Estimates, from a fitted model

# ML-estimated work function [eV]; ML-estimated formation enthalpy [eV/atom]
Zr0.69Ta0.31B2 4.21 -1.00
SrPbS2 4.03 -1.46
KCaSeF 3.84 -2.68
LiO6 6.05 -0.36
BaHgGeS4 5.16 -1.04
SnS3 4.98 -0.49
bismuth selenide chloride 5.16 -0.67
CuCO0.04S0.96N 5.03 0.15
La0.1Ba0.9B6 3.12 -0.47
Pt0.99Zn0.01 5.80 0.02
Ag3Ho2CsS5 4.57 -1.37
MnBi2Te3.98S0.02 4.45 -0.27
Sn2Mo 4.57 -0.05
Ag0.18Te0.82 (Pm-3m) 4.94 -0.01
diphosphorus pentasulfide 5.15 -0.24
Ti4BiRbS4N4 4.04 -1.27
TeSc12Sb2Se12 4.02 -1.74
MnH6Ga6N4Cl2 4.62 -0.54
yttrium sesquiselenide 4.27 -2.14
orthorhombic MnH5CO3N2 (No. 38) 4.83 -0.86
CH6NGeCl3 4.98 -0.51
CuBiAs2Se6 5.30 -0.19
Gd0.8Y0.2PtI 3.70 -1.30
K2H12C3O3Br2N6 (P2/c) 4.83 -0.68